KGeBr5 (space group #161)
functional: ML-r²SCAN and r²SCAN+rVV10
ε_∞: 3.35

Cs2Y3Zr6TiF39 (space group #72)
functional: ML-r²SCAN
ε_∞: 2.31

CaGa2Si2O8 (space group P1)
functional: ML-r²SCAN
ε_∞: 2.69

Na3SnCl7 (space group #8)
functional: ML-r²SCAN
ε_∞ (r2SCAN): 2.59

Nb2Tl2Sn3O9 (space group R-3m)
functional: ML-r²SCAN
ε_∞ (r2SCAN): 6.39

C8H4N2 (space group P21/c)
functional: ML-HSE
ε_∞: 3.19

C22H18Br4O4 (space group #12)
functional: ML-r²SCAN
ε_∞ (r2SCAN): 3.14

Ra2ZrSiO6 (space group #225)
functional: ML-r²SCAN
ε_∞ (r2SCAN): 4.53

ZnGa2O2Se2 (space group #5)
functional: ML-r²SCAN and r²SCAN+rVV10
ε_∞: 5.55

ZnBe5O6 (space group P31m)
functional: ML-HSE
ε_∞: 3.04

Na3AlS3 (space group P21/m)
functional: ML-r²SCAN
ε_∞ (r2SCAN): 3.42

Ag2CdSiS4 (space group #7)
functional: ML-r²SCAN
ε_∞: 5.74